Estimates for ideal, clean interfaces

P6/mmm VB2(10-11) on Cmcm HfTe5(010) by ML-r²SCAN+rVV10 → work of separation 0.65 J/m²
Fm-3m NbC(100) on Fm-3m LaTe(100) by ML-r²SCAN+rVV10 → work of separation 1.4 J/m²